Surrogate-model predictions

Q: What does ML-predicted HSE06 give for a Cr_i interstitial paired with an extra, interstitial iron atom in monoclinic ZrO2 [P21/c]?
A: The binding energy for E_F pinned at the conduction band's bottom is 0.46 eV.

Q: What does ML-HSE06 give for germanium at an yttrium site paired with sulfur substituting for oxygen in bixbyite Y2O3?
A: The binding energy of the pair in charge state +1 is 1.42 eV.

Task: estimate the surrogate HSE06 result for the N_i defect and Y at a site normally held by La side by side in hexagonal La2O3 (remark: shallow levels aren't counted).
Answer: (+1/-1) level measured from the valence band maximum 2.6 eV

Task: estimate the ML-estimated HSE06 result for a tantalum atom occupying a molybdenum site next to substitutional tantalum on the molybdenum sublattice in 2H-MoS2.
Answer: equilibrium binding energy at mid-gap -0.54 eV

Task: estimate the surrogate HSE06 result for Si at a S site beside S on the W site in tungstenite (WS2) [P63/mmc].
Answer: pair binding energy at total charge -2 0.7 eV

Q: What does ML-predicted HSE06 give for Ca on Hf's site next to interstitial K in monoclinic HfO2?
A: The E_B (neutral) is 4.6 eV.

Q: What does surrogate HSE06 give for the Ca_In-Sn_In complex in bixbyite In2O3 [Ia-3]?
A: The binding energy (attraction positive) for Ca_In(0) + Sn_In(+1) → Ca_In–Sn_In(+1) is 0.22 eV.

Q: What does estimated HSE06 give for the nearest-neighbour pair of Se substituting for O and Be substituting for Al in theta-Al2O3 (remark: shallow levels aren't counted)?
A: The ε(+1/0) above the valence band maximum is 1.83 eV.

Q: What does ML-estimated HSE06 give for I at a site normally held by Si paired with Cl substituting for C at nearest-neighbour distance in 4H-SiC (remark: shallow levels aren't counted)?
A: The position of the +2/+1 level above the VBM is 1.58 eV.

Q: What does ML-estimated HSE06 give for one Mn atom in an interstitial position as a nearest neighbour of the Fe_i defect in rutile SnO2 (remark: shallow levels aren't counted)?
A: The transition level above valence band (+4/+3) is 1.07 eV.

Task: estimate the ML-predicted r2SCAN result for Ge substituting Zn and migrating via a Zn vacancy carrying total charge -2 in zinc-blende ZnS.
Answer: hopping barrier for long-range diffusion 1.58 eV

Task: estimate the surrogate HSE06 result for Hf substituting for Sn paired with Si substituting for O in litharge-type SnO.
Answer: binding energy of the pair in charge state 0 0.11 eV